Estimates for ideal, clean interfaces

Compound, Method, Remark, Work of separation [J/m²]
Ibam V6Si5(110) on Pm-3m TiRu(100), ML-predicted r²SCAN+rVV10, -, 4.78
RuAl (110) coating on N-ended Ta2N (−12−11), ML-predicted r²SCAN+rVV10, "this method has passed no lab check, and failed one on pairs that react", 3.98
R-3m PdCoO2 (0001)/I41/amd YSi2 (101) junction, ML-predicted r²SCAN+rVV10, -, 4.56
NiAl(110) on PdCoO2(01−12) (delafossite structure), ML-predicted r²SCAN+rVV10, "this method has passed no lab check, and failed one on pairs that react", 2.38
Fm-3m Cs2SnCl6(111) on R-3m Sb2Te2Se(0001), ML-predicted r²SCAN+rVV10, -, 0.23
Fd-3m ScNi2 (100)/P63/mmc Co (10-10) junction, ML-predicted r²SCAN+rVV10, -, 3.86
P4/mmm CoPt (001)/P63/mmc Pm (0001) junction, ML-predicted r²SCAN+rVV10, -, 4.35
Fd-3m Ti2C (100)/P-4m2 CdZnTe2 (100) [zincblende (110)] junction, ML-predicted r²SCAN+rVV10, this method failed a lab check: work of separation, 1.37